Neural-network predictions for possibly hypothetical materials:

| compound | symmetry | case | functional | remark | ΔE_f(q = +1) with the Fermi energy at the VBM [eV] |
|---|---|---|---|---|---|
| Bi2MgBa2 | Cmc2_1 | Zn dopant on a Mg site, in the growth that favours it most | ML-r2SCAN+rVV10 with HSE06 band edges | further charges may be stable | 0.79 |
| ScAs | F-43m | Sc self-interstitial, in the growth that favours it most | ML-r2SCAN with HSE06 band edges | further charges may be stable | 0.53 |
| Cd3GeS3O | Fdd2 | O self-interstitial, in the growth that favours it most | ML-r2SCAN+rVV10 with HSE06 band edges | further charges may be stable | 1.02 |
| spinel In5AgS8 | - | Sr dopant on an Ag site, in the growth that favours it most | ML-r2SCAN with HSE06 band edges | further charges may be stable | -0.09 |
| Ga2SiS | I-42d | interstitial H, in the growth that favours it most | ML-r2SCAN with HSE06 band edges | further charges may be stable | 0.53 |
| ZnCu2GeTeSe3 | Cm | F dopant on a Te site, in the growth that favours it most | ML-r2SCAN+rVV10 with HSE06 band edges | further charges may be stable | 1.14 |
| Bi12TiLuCsO22 | C2 | Sb dopant on a Ti site, in the growth that favours it most | ML-r2SCAN with HSE06 band edges | further charges may be stable | -1.92 |
| AlAs | F-43m | Al-on-As antisite, in the growth that favours it most | ML-r2SCAN+rVV10 with HSE06 band edges | further charges may be stable | 2.52 |
| Cu2ZrTe3 | C2/m | I on Te's site, in the growth that favours it most | ML-r2SCAN+rVV10 with HSE06 band edges | further charges may be stable | 0.77 |
| beta-SiB3 | - | P dopant on a Si site, in the growth that favours it most | ML-r2SCAN with HSE06 band edges | further charges may be stable | -0.11 |
| Co2TeH4O7 | P2_1/c | Cl dopant on an O site, in the growth that favours it most | ML-r2SCAN with HSE06 band edges | further charges may be stable | -0.09 |
| YOF | R-3m | Zr dopant on an Y site, in the growth that favours it most | ML-r2SCAN with HSE06 band edges | further charges may be stable | -4.17 |
| Ge3F8 | P2_1/c | interstitial H, in the growth that favours it most | ML-r2SCAN+rVV10 with HSE06 band edges | further charges may be stable | -1.60 |
| InGeO3 | P-31m | F dopant on an O site, in the growth that favours it most | ML-r2SCAN with HSE06 band edges | further charges may be stable | -1.58 |
| GaCuTe2 | I-42d | Cr dopant on a Cu site, in the growth that favours it most | ML-r2SCAN+rVV10 with HSE06 band edges | further charges may be stable | 0.96 |
| Al4SbAs3 | P-43m | Si on Al's site, in the growth that favours it most | ML-r2SCAN+rVV10 with HSE06 band edges | further charges may be stable | -0.12 |
| SrSc6O20P4 | P-1 | Sc-on-Sr antisite, in the growth that favours it most | ML-r2SCAN with HSE06 band edges | further charges may be stable | -2.69 |
| WO8P2 | C2/m | Re dopant on a W site, in the growth that favours it most | ML-r2SCAN+rVV10 with HSE06 band edges | further charges may be stable | -1.09 |
| UMg2N3 | C2/m | C dopant on a N site, in the growth that favours it most | ML-r2SCAN with HSE06 band edges | further charges may be stable | 1.45 |
| Hf2Y2O5Se2 | I4/mmm | Tb dopant on an Y site, in the growth that favours it most | ML-r2SCAN with HSE06 band edges | further charges may be stable | 0.14 |
| Rb2Ag4S3 | C2/m | Sr on Ag's site, in the growth that favours it most | ML-r2SCAN with HSE06 band edges | further charges may be stable | 0.94 |
| As2S3 | P2_1/c | Mg dopant on an As site, in the growth that favours it most | ML-r2SCAN+rVV10 with HSE06 band edges | further charges may be stable | 0.88 |
| ordered Cd0.5Zn0.5Se | P-4m2 | Ge dopant on a Zn site, in the growth that favours it most | ML-r2SCAN+rVV10 with HSE06 band edges | further charges may be stable | 0.12 |
| SnHgMn2Se4 | I-4 | vacant Sn site, in the growth that favours it most | ML-r2SCAN with HSE06 band edges | further charges may be stable | 0.89 |
| SrAl2Si2O8 | C2/c | P on Si's site, in the growth that favours it most | ML-r2SCAN with HSE06 band edges | further charges may be stable | -3.41 |
| Zn2SeS | P3m1 | interstitial Se, in the growth that favours it most | ML-r2SCAN+rVV10 with HSE06 band edges | further charges may be stable | 2.01 |
| IrNaK3O6 | R-3c | vanadium dopant on an Ir site, in the growth that favours it most | ML-r2SCAN with HSE06 band edges | further charges may be stable | 0.47 |
| Ca2NF | Fd-3m | interstitial H, in the growth that favours it most | ML-r2SCAN with HSE06 band edges | further charges may be stable | -0.99 |
| InZnAsSe | R3m | Zn-on-In antisite, in the growth that favours it most | ML-r2SCAN+rVV10 with HSE06 band edges | further charges may be stable | 1.51 |
| MnLaN2 | C2 | Al dopant on a Mn site, in the growth that favours it most | ML-r2SCAN with HSE06 band edges | further charges may be stable | 0.39 |
| BiSb3Se6 | Cm | Se on Sb's site, in the growth that favours it most | ML-r2SCAN+rVV10 with HSE06 band edges | further charges may be stable | 0.78 |
| Hg2MgS3 | Imm2 | interstitial Li, in the growth that favours it most | ML-r2SCAN+rVV10 with HSE06 band edges | further charges may be stable | -0.86 |